## CuPt2Rh4Au2 [Fmm2]
ML-r2SCAN meta-GGA results
daylight transmittance of a 10 nm film: 16.3 %

## NbFe$_6$Si [P4/mmm]
ML-r2SCAN meta-GGA results
imaginary part of the interband dielectric function at 0.75 eV: 49.7

## SrAgNiSn [Cmc2$_1$]
ML-r2SCAN meta-GGA results
localized surface plasmon resonance quality factor −ε$_1$/ε$_2$ at 633 nm: 0.29

## SrCdAsF [P4/nmm], for T = 300 K
ML-r2SCAN meta-GGA results
lattice thermal conductivity (k$_L$): 2.52 W/m-K

## Rb4Hf8Zr7TiN20 [P1]
ML-r2SCAN meta-GGA results
Young's modulus (Y): 235 GPa

## Mg$_6$NiRu$_5$ [Immm]
ML-r2SCAN meta-GGA results
imaginary part of the interband dielectric function at 2 eV: 11.8

## ZnMnUO$_6$ [P$\bar{3}$1c]
ML-r²SCAN+U results
Pugh's ductility index (B/G): 2.69

## CuPb(GdO3)2 [Pm]
ML-HSE06 hybrid DFT results
below-gap reflectance: 0.136